junction between β-AlIn$_{0.5}$Ga$_{0.5}$O$_{3}$ and β-(In$_{0.125}$Ga$_{0.875}$)$_{2}$O$_{3}$, coherently strained to (−201)-oriented β-In$_{0.5}$Ga$_{1.5}$O$_{3}$ | an ML model of a dielectric-dependent hybrid with spin–orbit coupling (remark: this method failed a lab check) | conduction band offset (β-In$_{0.25}$Ga$_{1.75}$O$_{3}$ relative to β-AlIn$_{0.5}$Ga$_{0.5}$O$_{3}$): -0.44 eV
Mn$_{3}$Mg$_{3}$Rb$_{2}$Cs$_{2}$Te$_{8}$ (#194) | ML-r2SCAN+rVV10 | predicted energy gap: 1.96 eV